ML-r2SCAN with HSE06 band edges gives a MgIn/AlN (0001) stack (remark: this method failed a lab check) an electron barrier of 2.51 eV.
ML-r2SCAN+rVV10 predicts that BeB2H6 (Ibam) has a mean electron effective mass of 0.84 electron masses.
ML-r²SCAN gives RhNi9Ti2 (P4/mmm) a formation energy of -0.27 eV per atom.
ML-r²SCAN predicts that V2Hf2C3 (C2/m) has a resistivity at 300 K of 25.3 μΩ cm.
ML-r²SCAN predicts that W at infinite dilution in Ti (P63/mmc) has a heat of solution from its element of 0.75 eV.
ML-r2SCAN+rVV10 predicts that Cu2SeS (R3m) has a formation energy of -0.20 eV per atom.
ML-r2SCAN+rVV10 gives amorphous Ta12.9Al11.6Si8.6O66.9 (remark: a learned potential made the glass) a formation energy of -3.04 eV/atom.
an ML model of a dielectric-dependent hybrid + spin-orbit coupling predicts that the Sr0.5Pb0.5SnO3/LaGaO3 interface, strained to SrHfO3 (001) (remark: this method failed a lab check) has an electron barrier from the first layer into the second of 1.66 eV.
ML-r2SCAN+rVV10 with HSE06 band edges gives the anti-ThCr2Si2-type La2BiO2 (101)/tetragonal WO3 (001) contact (remark: this method failed a lab check) an electron barrier of -0.74 eV.
ML-r²SCAN gives Ra2Ca4Ge3C4 (Ccce) a formation energy of -0.38 eV per atom.
ML-r2SCAN with HSE06 band edges predicts that a HfRh3/AlN (000-1) stack (remark: this method failed a lab check) has an electron barrier of 2.54 eV.
ML-r2SCAN with HSE06 band edges predicts that a phosphorus-for-oxygen substitution in Cu2CaO4 (I41/a) (remark: further charges may be stable) has a transition level above valence band (0/-1) of 2.00 eV.